Properties predicted by machine learning for known or invented materials:

ML-HSE06 hybrid DFT predicts that the point defect Mg_In in tetragonal ordered In0.75Al0.25Sb in I-42m, no. 121 (remark: further charges may be stable) has a transition level below conduction band (0/-1) of 0.8 eV.
ML-DD-RSH-CAM gives the point defect Ag_i in hexagonal SrAgP in P63/mmc, no. 194 (remark: further charges may be stable) a transition level below conduction band (0/-1) of 0.3 eV.